Surrogate-model predictions

When the Ir₂P(100)/BaO(100) interface is calculated with surrogate r2SCAN+rVV10 (remark: this method failed a lab check: work of separation), the work of separation is 1.84 J/m^2.
When the La₂BiO₂(101)/PaAs(100) interface is calculated with surrogate r2SCAN+rVV10, the work of separation is 1.25 J/m^2.
We ran surrogate r2SCAN+rVV10 on the hexagonal GaN(101̄0)/SnF₃(111) interface and found that its work of separation is 1.02 J/m^2.
We ran surrogate r2SCAN+rVV10 on the TaS₃(101̄)/V(110) interface and found that its work of separation is 3.15 J/m^2.
We ran surrogate r2SCAN+rVV10 on the Co₂AlSi₂(011̄1)/NaLuS₂(101̄4) interface (remark: this method failed a lab check: work of separation) and found that its work of separation is 0.83 J/m^2.
When the Ag₃Sn(021)/Zr(101̄1) interface is calculated with surrogate r2SCAN+rVV10, the work of separation is 2.83 J/m^2.
We ran surrogate r2SCAN+rVV10 on the LaMg(100)/BaZrO₃(100) interface (remark: this method failed a lab check: work of separation) and found that its work of separation is 1.4 J/m^2.
When the ZrSi₂(010)/cubic BN(111)A interface is calculated with surrogate r2SCAN+rVV10 (remark: this method failed a lab check: work of separation), the work of separation is 3.35 J/m^2.
When the TiTe₂(0001)/ZrNi₃(101̄1) interface is calculated with surrogate r2SCAN+rVV10, the work of separation is 1.86 J/m^2.
When the LaRh(010)/MgAl₂C₂(0001) interface is calculated with surrogate r2SCAN+rVV10 (remark: this method failed a lab check: work of separation), the work of separation is 1.59 J/m^2.
When the VB₂(101̄2)/Ba₃P₄(110) interface is calculated with surrogate r2SCAN+rVV10 (remark: this method failed a lab check: work of separation), the work of separation is 2.15 J/m^2.
We ran surrogate r2SCAN+rVV10 on the ZnCN₂(110)/Ca₃SnO(110) interface and found that its work of separation is 1.19 J/m^2.